| Crystal | Symmetry | Method | Electron effective mass m* [m₀] |
|---|---|---|---|
| Ag2MgGeSe3S | Cm | ML-r²SCAN+rVV10 | 0.15 |
| Cs2NaLaBr6 (cesium sodium lanthanum bromide) | P3m1, trigonal | ML-r²SCAN+rVV10 | 25 |
| FrLi3Br4 (francium lithium bromide) | Cmcm, orthorhombic | ML-r2SCAN meta-GGA | 0.4 |
| KFeO(OH)4 | P-1 | ML-r²SCAN, without spin-orbit coupling, over all directions | 13 |
| AgTlHfO3 (silver thallium hafnium oxide) | C2/c, monoclinic | ML-r2SCAN meta-GGA | 0.6 |
| MgCd5AsI2Cl7 | C2/m, monoclinic | ML-r²SCAN+rVV10 | 0.3 |
| BiV3O6 (bismuth vanadium oxide) | P1, triclinic | ML-r²SCAN+U | 7 |
| Ca7TiN6 (calcium titanium nitride) | P2/c, monoclinic | ML-r2SCAN meta-GGA | 0.5 |
| Cs9Rb3Sr8U4O24 | Imma, orthorhombic | ML-r²SCAN+U | 1.9 |
| PmMn2O5 (promethium manganese oxide) | Pbam, orthorhombic | ML-r²SCAN+U | 5 |
| Rb2SiTe2Se | C2/m, monoclinic | ML-r²SCAN+rVV10 | 0.9 |
| Cs6Zr6Tl12Sn2O37 | P21/c, monoclinic | ML-r2SCAN meta-GGA | 0.4 |
| Cs2Rb2CdS4 (cesium rubidium cadmium sulfide) | C2/m, monoclinic | ML-r²SCAN+rVV10 | 0.7 |
| Na8La6ScBiSe8S8 | C2/m, monoclinic | ML-r²SCAN+rVV10 | 1.5 |
| TiGeO4 | Cmmm | ML-HSE06 with spin-orbit coupling where it matters, over all directions | 0.6 |
| Ca2LaMoO6 (calcium lanthanum molybdenum oxide) | P-1, triclinic | ML-r²SCAN+U | 2.0 |
| Gd3(SeO3)4F | P63mc | ML-r2SCAN meta-GGA | 11 |
| RbMnP3O9 | Pnma, orthorhombic | ML-r²SCAN+U | 0.5 |
| La2BeV2Pd3O12 | P42/nbc, tetragonal | ML-r2SCAN meta-GGA | 2.0 |
| Cs2HfCl5F | I4mm, tetragonal | ML-r²SCAN+rVV10 | 2.1 |
| Na2SnGeH6O8 | R-3 | ML-r²SCAN+rVV10 | 0.5 |
| Mg2Bi2O5 (magnesium bismuth oxide) | Pna21, orthorhombic | ML-r2SCAN meta-GGA | 0.7 |
| LiSrPaS4 (lithium strontium protactinium sulfide) | Imma, orthorhombic | ML-r²SCAN+rVV10 | 8 |
| MgIn2Po4 | I-42m | ML-r²SCAN+rVV10 | 0.06 |
| SrLaYO4 (strontium lanthanum yttrium oxide) | Pnma, orthorhombic | ML-HSE06 with spin-orbit coupling where it matters, over all directions | 0.8 |
| Ta2InGe3Mo3O12 | I41/a, tetragonal | ML-r²SCAN+U | 2.2 |
| Cs3K3Mg4Br10Cl4 | P-1, triclinic | ML-r²SCAN+rVV10 | 0.4 |
| In27SbP26 | F-43m, cubic | ML-r²SCAN+rVV10 | 0.08 |
| K6TaNb5O18 (potassium tantalum niobium oxide) | Pmm2, orthorhombic | ML-r2SCAN meta-GGA | 0.6 |
| Ba6Sb3As | P21/c, monoclinic | ML-r²SCAN+rVV10 | 0.3 |
| In2TaO5 (indium tantalum oxide) | P-1, triclinic | ML-r2SCAN meta-GGA | 0.9 |
| NiAu2F8 | C2/c | ML-r²SCAN+U | 3 |